Predictions of a model fitted to DFT for possibly hypothetical materials:

formula	space group	case	functional	remark	result
P-3m1 Ge2Sb2Te5(0001) on C2/c V2Se9(110)	-	-	ML-r2SCAN+rVV10 with HSE06 band edges	-	valence band offset (Ge₂Sb₂Te₅ relative to V₂Se₉) 0.8 eV
amorphous MgBLaAlOxNy (Mg:B:La:Al = 35:28:24:13, O:N = 62:38)	-	-	ML-r2SCAN+rVV10	a learned potential made the glass	ΔE_f -2.4 eV atom⁻¹
K₃V₂FeCl₁₂	C2/c, No. 15	-	ML-HSE06 hybrid DFT	-	predicted energy gap 2.1 eV
gallium antimonide/InAsSb (Sb content 25%) heterojunction grown on InAs₀.₅P₀.₅(110)	-	-	ML-HSE06+SOC	this method failed a lab check	conduction band offset (InAs₀.₇₅Sb₀.₂₅ relative to GaSb) -0.8 eV
AuBiSb	C2	(001) surface	ML-r2SCAN+rVV10	-	work function Φ 4.4 eV
Cs₂TcCl₄F₂	Amm2, No. 38	-	ML-r2SCAN+U+rVV10	-	hole effective mass m_h* 10 m_0
magnesium selenide (MgSe)	P6₃mc, No. 186	Al_Mg center, growth conditions most conducive to defect formation	ML-r2SCAN+rVV10 with HSE06 band edges	further charges may be stable	formation energy with the Fermi level at midgap -0.4 eV
gallium(II) sulfide (0001) [P6₃/mmc]/strontium metavanadate (001) [Pnma] heterointerface	-	-	ML-r2SCAN+rVV10 with HSE06 band edges	-	valence band offset (GaS relative to SrV₂O₆) 2.1 eV